{"formula": "MgTe₂ (100)/Ba₂SnO₄ (001)", "xc": "ML-r²SCAN+rVV10 with HSE06 band edges", "VBO (MgTe₂ relative to Ba₂SnO₄) [eV]": 0.8}
{"formula": "skutterudite IrAs₃", "case": "substitutional Si on the As site (Si_As), in the growth that favours it most", "xc": "ML-r²SCAN with HSE06 band edges", "remark": "further charges may be stable", "energy of defect formation with the Fermi level at the gap centre [eV]": -0.5}
{"formula": "ZnSe0.6875Te0.3125/In0.625Al0.375P on GaAs(001)", "xc": "ML-HSE06+SOC", "remark": "this method failed a lab check", "VBO (ZnSe₀.₆₈₇₅Te₀.₃₁₂₅ relative to In₀.₆₂₅Al₀.₃₇₅P) [eV]": 0.3}
{"formula": "PtTe/MoTe₂ monolayer contact", "xc": "ML-r²SCAN+rVV10 with HSE06 band edges", "remark": "this method failed a lab check", "ΦBn [eV]": 1.0}
{"formula": "Cu (001)/orthorhombic perovskite-type NaTaO₃ (010) stack", "xc": "ML-r²SCAN+rVV10 with HSE06 band edges", "ΦBn [eV]": 0.4}
{"formula": "La2Pd11Al3Th4O10", "sg": "Cmce", "xc": "ML-r2SCAN", "shear modulus μ [GPa]": 54}
{"formula": "barium cadmium oxide Ba₃CdO₄", "sg": "Cmmm, orthorhombic", "case": "Ba self-interstitial (Baᵢ)", "xc": "ML-r²SCAN with HSE06 band edges", "remark": "further charges may be stable", "ε(+1/0) − Ev [eV]": 2.7}
{"formula": "SnBi₇Te₄As₂", "sg": "R3̄m, rhombohedral", "xc": "ML-r2SCAN", "average linear thermal expansivity at room temperature [×10⁻⁶ K⁻¹]": 17}
{"formula": "YCuSiC", "sg": "P4/nmm, tetragonal", "xc": "ML-r2SCAN", "shear modulus μ [GPa]": 74}
{"formula": "Al₀.₈₁₂₅In₀.₁₈₇₅Sb/InP heterostructure (substrate: InP(001))", "xc": "ML-HSE06+SOC", "remark": "this method failed a lab check", "VBO (In₀.₁₈₇₅Al₀.₈₁₂₅Sb relative to InP) [eV]": 1.0}
{"formula": "CdGaCuAs2S3", "sg": "P213", "case": "As on Ga's site", "xc": "ML-DD-RSH-CAM", "remark": "further charges may be stable", "ε(0/−1) − Ev [eV]": 1.9}
{"formula": "potassium europium tungsten oxide K₅EuW₄O₁₆", "sg": "I4₁/a, tetragonal", "xc": "ML-r2SCAN", "remark": "without LO-TO splitting", "maximum zone-center phonon frequency (no LO-TO splitting) [cm⁻¹]": 975}
{"formula": "NaSrSbS₃", "sg": "P2₁/c, monoclinic", "xc": "ML-r²SCAN+rVV10", "shear modulus μ [GPa]": 19}
{"formula": "CaMgCd4O6", "sg": "Cc", "xc": "ML-r²SCAN+rVV10", "estimated band-gap energy [eV]": 1.1}
{"formula": "BaSnSb2S6", "sg": "R-3", "xc": "ML-r2SCAN", "valence-band hole effective mass [m_e]": 1.4}
{"formula": "copper indium aluminum selenide Cu₂InAlSe₄", "sg": "I4̄2m, tetragonal", "case": "at 300 K", "xc": "ML-r2SCAN", "lattice thermal conductivity κl in the absence of isotopic disorder [W/(m K)]": 6}